A fitted model's guesses for real and hypothetical materials.

At the ML-r2SCAN shifted to the HSE06 gap level, trigonal K₃BiNb₂O₈ (potassium bismuth niobium oxide) (space group P3̄m1) shows an estimated absorption onset energy minus bandgap of 0.134 eV.